Surrogate-model predictions for possibly hypothetical materials

compound & space group & case & method & remark & acceptor level (0/−1) above E_v [eV] \\
\hline
Mn5Cd5Cu2Ag3Sn5S20 & Pmm2 & Ag_Cd & ML-r2SCAN+rVV10 with HSE06 band edges & further charges may be stable & 0.1 \\
Ag2InGaSe4 & I-4 & V on Ga's site & ML-r2SCAN+rVV10 with HSE06 band edges & further charges may be stable & 1.5 \\
Cd2SiAs4 & Pnma & N_As & ML-HSE06 & further charges may be stable & 0.8 \\
GaAs (gallium arsenide) & P63mc & Ni_Ga & ML-r2SCAN with HSE06 band edges & further charges may be stable & 0.3 \\